Provenance: each value below was estimated by a machine-learned model emulating the named method, and none was calculated or measured. Some random noise has been added.

System: the In(101)/La-terminated La2SiO5(010) boundary decorated with 1.4e15 atoms/cm² of B (remark: not checked against measurements); functional: estimated r2SCAN meta-GGA; relaxed separation energy per unit area: 0.5 J/m².
Within the estimated r2SCAN+rVV10 approximation, the relaxed work of separation (impurity left on the energetically preferred surface) for β-gallia-structured Al2O3(100) coated with In(101), with an amount of O equivalent to 0.43 ML at the boundary (remark: this method failed a lab check: a work of adhesion's change between two substrates) takes the value 0.79 J/m².
Next is the (Bi_C–V_C) defect complex in zinc-blende SiC, where estimated HSE06 hybrid DFT puts the pairing energy for neutral pair from neutral constituents (> 0 is attractive) at about 2.5 eV.
For the Au(111)-on-PdSi(111) interface carrying a sheet density of 1.4e15 Cl atoms per cm² (remark: this method has passed no lab check, and failed one on pairs that react), the estimated r2SCAN+rVV10 relaxed separation energy per unit area is 1.4 J/m².
For a system consisting of the Mn_i defect bound to a single BeV defect in Ge, the estimated HSE06 hybrid DFT attachment energy (one extra neutral interstitial joining a neutral cluster, positive if bound) is 3.61 eV.
Within the estimated HSE06 hybrid DFT approximation, the pairing energy (> 0 is attractive) for neutral defects for the Mo<sub>i</sub>-Pd<sub>i</sub> complex in Si-I takes the value about 0.8 eV.
In estimated HSE06 hybrid DFT, the binding energy Eb for neutral defects (energy released on pairing) associated with the W_{i}–N_{i} center in silicon-I is 1.57 eV.
This section concerns an overlayer of TiAl(101) on IrO2(100) with 1.4 F atoms per square nanometre at the buried interface (remark: this method has passed no lab check, and failed one on pairs that react), whose relaxed work of separation in estimated r2SCAN+rVV10 is about 5.3 J/m².
In estimated r2SCAN meta-GGA, the segregation energy associated with interstitial Sc at the buried interface of ZrO1.71N0.19-covered SiGe3(001) (remark: an idealized interface; a learned potential made the glass) is -4.3 eV.
Here the bulk-to-interface transfer energy (dopant energy at the best interface site minus that in the semiconductor) for interstitial Nb at the Pd (fcc)/SiGe(001) interface (remark: an idealized interface) is given by estimated r2SCAN meta-GGA as about -1.6 eV.
With estimated r2SCAN meta-GGA, the best-site segregation energy (interface minus semiconductor interior) for a substitutional Al atom at the boundary between Ge(001) and a film of Ru (remark: an idealized interface) is -1.4 eV.
Estimated HSE06 hybrid DFT | Fe_Mo–P_Mo in 2H-moly disulfide (P6_3/mmc, hexagonal) | pair binding energy (positive if bound) for neutral pair from neutral constituents | about 0.6 eV
With exchange and correlation described by estimated HSE06 hybrid DFT, the E_bind (positive = bound) for neutral defects for Co incorporated on the Ga sublattice next to Pt incorporated on the In sublattice (CoGa–PtIn) in CuAu-type In0.5Ga0.5As (alloy with ordered site occupancy) is -0.3 eV.
Note on one Ga atom in place of a host Si atom at the buried interface of alpha-FeSi2-covered Si(001) (remark: an idealized interface): segregation energy (energy change on moving the dopant from inside the semiconductor to its most stable interface site) with estimated r2SCAN meta-GGA is -1.20 eV.
The table lists the estimated HSE06 hybrid DFT pairing energy (positive means attraction) for neutral pair from neutral constituents for the complex formed by aluminum on the tungsten site and a zinc interstitial defect in tungstenite (WS$_{2}$) (No. 194) as about 2.24 eV.
Turning to Co at an interstitial site at the interface between IrGe and Ge(110) (remark: an idealized interface), the estimated r2SCAN meta-GGA bulk-to-interface transfer energy (dopant energy at the best interface site minus that in the semiconductor) amounts to -2.23 eV.
Q: What is the estimated HSE06 hybrid DFT pairing energy (energy released on pairing) for neutral defects for the Vac_O–C_i pair in cuprite (copper(I) oxide)? A: about 2.4 eV.
